| Compound | Functional | Remark | Electron barrier [eV] |
|---|---|---|---|
| BaSi6 on Si(111) | ML-r2SCAN with HSE06 band edges | this method failed a lab check | 0.66 |
| Eu on Ge(110) | ML-r2SCAN with HSE06 band edges | this method failed a lab check | 0.66 |
| TiSe/Cd₂SeTe(001) | ML-r2SCAN with HSE06 band edges | this method failed a lab check | 0.07 |
| AuZn/c-BN(001) | ML-r2SCAN with HSE06 band edges | this method failed a lab check | 3.18 |
| OsO₂/AlGaN₂(101̄0) | ML-r2SCAN with HSE06 band edges | this method failed a lab check | 2.24 |
| ZrNi/ZnO(0001̄) | ML-r2SCAN with HSE06 band edges | this method failed a lab check | -0.09 |
| PdGa/Si(110) | ML-r2SCAN with HSE06 band edges | this method failed a lab check | 0.63 |
| TiH₂/ZnSe(001) | ML-r2SCAN with HSE06 band edges | this method failed a lab check | 0.82 |
| VPt₂/In₂AsP(001) | ML-r2SCAN with HSE06 band edges | this method failed a lab check | 0.06 |
| Zr₃Ga₂/AlGaN₂(101̄0) | ML-r2SCAN with HSE06 band edges | this method failed a lab check | 1.56 |
| PdSn on diamond(001) | ML-r2SCAN with HSE06 band edges | this method failed a lab check | 4.50 |
| Pt₂Ge/InP(100) | ML-r2SCAN with HSE06 band edges | this method failed a lab check | 0.44 |
| BeCu/GaAs(100) | ML-r2SCAN with HSE06 band edges | this method failed a lab check | 0.67 |
| Ta₂Ni/ZnSe(110) | ML-r2SCAN with HSE06 band edges | this method failed a lab check | 0.72 |
| Ni₂P/Ge(111) | ML-r2SCAN with HSE06 band edges | this method failed a lab check | 0.63 |
| CuAl2 on InGaAs2(110) | ML-r2SCAN with HSE06 band edges | this method failed a lab check | -0.11 |
| ZrB₂/6H-SiC(0001̄) | ML-r2SCAN with HSE06 band edges | this method failed a lab check | 0.23 |
| Er₃Si₅/AlGaN₂(0001) | ML-r2SCAN with HSE06 band edges | this method failed a lab check; 4f levels left out | 1.46 |
| RuSb/diamond(110) | ML-r2SCAN with HSE06 band edges | this method failed a lab check | 4.31 |
| NbAu₂/c-BN(110) | ML-r2SCAN with HSE06 band edges | this method failed a lab check | 2.86 |
| CuTe/β-Ga₂O₃(100) | ML-r2SCAN with HSE06 band edges | this method failed a lab check | 0.97 |
| NbB/GaN(0001̄) | ML-r2SCAN with HSE06 band edges | this method failed a lab check | 0.20 |
| NbIr3 on 3C-SiC(110) | ML-r2SCAN with HSE06 band edges | this method failed a lab check | 0.76 |
| ZrVSi/ZnO(0001̄) | ML-r2SCAN with HSE06 band edges | this method failed a lab check | 0.18 |
| Zr₃Cu₄Si₂/4H-SiC(0001) | ML-r2SCAN with HSE06 band edges | this method failed a lab check | 0.83 |
| Cu3Se2 on ZnO(000-1) | ML-r2SCAN with HSE06 band edges | this method failed a lab check | 1.19 |
| PtSn₂/Si(110) | ML-r2SCAN with HSE06 band edges | this method failed a lab check | 0.69 |
| YSi/c-BN(001) | ML-r2SCAN with HSE06 band edges | this method failed a lab check | 3.39 |
| ZrSi₂/c-BN(110) | ML-r2SCAN with HSE06 band edges | this method failed a lab check | 2.67 |
| ScCo on 4H-SiC(0001) | ML-r2SCAN with HSE06 band edges | this method failed a lab check | 1.26 |
| In/H-terminated diamond(110) | ML-r2SCAN with HSE06 band edges | this method failed a lab check | 4.91 |
| CuAl/6H-SiC(0001) | ML-r2SCAN with HSE06 band edges | this method failed a lab check | 1.19 |